Properties predicted by machine learning for materials that may not exist.

At the ML-HSEsol level, BaSc4C2N2 (P42/m) shows an E_f of -1.01 eV/atom.

According to ML-DFT (r2SCAN), Y15Nb4V6Si20 (P21/m) has a Drude plasma frequency of 1.30 eV.

At the ML-DFT (r2SCAN) level, Co2BaO4 (Imma, No. 74) shows a bulk modulus B_0 of 128 GPa.

At the ML-DFT (r2SCAN) level, glassy Hf–Y–Si–O–N (26 at.% Hf, 14.7 at.% Y, 2.6 at.% Si, 11.3 at.% O and 45.3 at.% N) (remark: a learned potential made the glass) shows a zero-frequency dielectric constant of 23.2.

According to ML-r2SCAN+rVV10, Pb3BaS4 (Cmmm, No. 65) has a CBM effective mass of 0.217 m0.

At the ML-DFT (r2SCAN) level, Ir2Si on CdZnTe2 (110) shows a γ_int of 1.19 J m-2.

At the ML-hybrid DFT (HSE06) level, Ga16BiY15O48 (R32, No. 155) shows an estimated band gap of 4.76 eV.

At the ML model of a dielectric-dependent hybrid+SOC level, SrHfO3/CaSnO3, strained to LaLuO3 (001) (remark: this method failed a lab check) shows a conduction band step from the first layer to the second layer of -2.38 eV.

According to ML-hybrid DFT (HSE06), the (111) facet of Ti2HfO6 (C2/c, No. 15) (from the bulk band edges) has a valence band maximum below the vacuum level of 8.28 eV.

According to ML-r2SCAN with HSE06 band edges, ScCo2 on 6H-SiC (0001) (remark: this method failed a lab check) has a Schottky barrier height for electrons of 1.10 eV.

According to ML-r2SCAN+rVV10 with HSE06 band edges, an AuIn2 (111) contact to InSe monolayer (remark: this method failed a lab check) has a Schottky barrier height for electrons of 0.20 eV.

According to ML-DFT (r2SCAN), the (001) facet of Zn5IrNi6 (Immm, No. 71) has a surface energy of 1.86 J m-2.

According to ML-r2SCAN+U, the (001) facet of NiCu2TeO6 (Ibca, No. 73) has a surface energy of 1.19 J m-2.

According to ML-hybrid DFT (HSE06), the (100) surface of Sr3AsN (Pm-3m) (from the bulk band edges) has a valence band maximum below the vacuum level of 2.41 eV.

At the ML-r2SCAN+rVV10 with HSE06 band edges level, a magnesium-on-potassium antisite defect (MgK) in MgK4Sb2 (R-3m, No. 166) (at the chemical potential limit most favorable to the defect) (remark: further charges may be stable) shows a midgap formation energy of 0.50 eV.

At the ML model of a learned potential level, glassy AsTeS (atomic ratio As:Te:S = 28:69:3) shows a volumetric mass density of 5.50 g/cm3.